# Surrogate-model predictions for real and hypothetical materials (not simulated directly)

[an ML model of a learned potential] non-crystalline Ge21As32Te47: specific mass = 5.13 g/cc
[an ML model of a learned potential] amorphous As19Ge12Sb13S51Se5: specific mass = 3.43 g/cc
[an ML model of a learned potential] non-crystalline Si0.55Mg0.45O0.874N0.45: specific mass = 2.77 g/cc
[an ML model of a learned potential] amorphous Al58As33Sc9 oxide: specific mass = 3.36 g/cc
[an ML model of a learned potential] non-crystalline Si0.77La0.23O1.325N0.374: specific mass = 3.52 g/cc
[an ML model of a learned potential] non-crystalline Ge21Sb15Se64: specific mass = 4.42 g/cc
[an ML model of a learned potential] non-crystalline As30Si11Se39Te20: specific mass = 4.22 g/cc
[an ML model of a learned potential] non-crystalline Te22Ge30S40Se8: specific mass = 3.70 g/cc
[an ML model of a learned potential] non-crystalline Sr0.58Si0.24Sc0.18O0.78N0.367: specific mass = 4.00 g/cc
[an ML model of a learned potential] non-crystalline Ga21Si4Te75: specific mass = 5.27 g/cc
[an ML model of a learned potential] amorphous As57Sr43 oxide: specific mass = 4.12 g/cc
[an ML model of a learned potential] non-crystalline Sb31Se69: specific mass = 5.13 g/cc
[an ML model of a learned potential] non-crystalline 68.1Al2O3–23SiO2–5.3La2O3–3.5Sc2O3 (mol%): specific mass = 3.16 g/cc
[an ML model of a learned potential] non-crystalline Sc0.54Si0.37Y0.09O1.007N0.452: specific mass = 3.62 g/cc
[an ML model of a learned potential] non-crystalline Si0.93Al0.07O1.503N0.308: specific mass = 2.41 g/cc
[an ML model of a learned potential] amorphous Ga61Al33Sr6 oxide: specific mass = 3.87 g/cc
[an ML model of a learned potential] amorphous Ge8Sb25Se42S25: specific mass = 4.35 g/cc
[an ML model of a learned potential] amorphous Sb50Al50 oxynitride with 24% N: specific mass = 4.39 g/cc
[an ML model of a learned potential] non-crystalline As48Sb52: specific mass = 5.57 g/cc
[an ML model of a learned potential] non-crystalline 41.8Al2O3–38.3SrO–19.9SiO2 (mol%): specific mass = 3.26 g/cc
[an ML model of a learned potential] non-crystalline 76.5MgO–19.8Al2O3–3.7La2O3 (mol%): specific mass = 3.25 g/cc
[an ML model of a learned potential] non-crystalline Sb21Ge7Se72: specific mass = 4.77 g/cc
[an ML model of a learned potential] non-crystalline 35Ta2O5–35.7SrO–21.4SiO2–7.9Y2O3 (mol%): specific mass = 5.85 g/cc
[an ML model of a learned potential] non-crystalline Si0.93Mg0.07O1.241N0.459: specific mass = 2.53 g/cc
[an ML model of a learned potential] non-crystalline Ge24Sb18Se58: specific mass = 4.73 g/cc
[an ML model of a learned potential] non-crystalline Ta0.54Si0.46O1.256N0.676: specific mass = 5.50 g/cc
[an ML model of a learned potential] non-crystalline Ge12Si51Te37: specific mass = 4.20 g/cc
[an ML model of a learned potential] amorphous Sb25Te55S20: specific mass = 5.47 g/cc
[an ML model of a learned potential] non-crystalline 50.7SiO2–24.6Ta2O5–24.6Al2O3 (mol%): specific mass = 4.09 g/cc
[an ML model of a learned potential] amorphous Ta41Si35Sr24 oxide: specific mass = 5.12 g/cc
[an ML model of a learned potential] non-crystalline Si26Ge4S70: specific mass = 1.79 g/cc
[an ML model of a learned potential] non-crystalline As16Ge10Te74: specific mass = 5.45 g/cc